Estimates, from a fitted model

ML-estimated ε_∞
Tl2S3 = 7.7
Si(ZnSe2)2 = 6.3
TbHfO3 = 4.44
Ca0.4Sr0.6O = 3.47
ZnSiAg2Se3S (Cm, #8) = 6.2
ZnAs2F12 = 1.98
Se0.08S0.92 (P3121, #152) = 5.1
AgAs3O8 = 3.60
Al0.7In0.3N = 4.68
OS (P63mc) = 3.18
Cs0.95Rb0.05LaS2 = 4.42
SeF6 = 1.92
Tb2Se3 = 8.6
FeSF = 5.5
Ag2BaP2Se7 = 6.8
Sr0.92Mg0.08Cl2 = 2.82
Al0.64In0.13Ga0.2231B0.0069N = 4.56
Fe1.83Mg0.08Nb1.92O6.39 = 5.3
Pb0.79Sn0.21Te = 36.2
MgBi2S4 = 9.2
Al0.64In0.104Sn0.026Ga0.23N = 4.57
Gd2ErFeO6 = 4.54
Sr3Ga2As4 = 9.3
Al0.64In0.13B0.023Ga0.207N = 4.56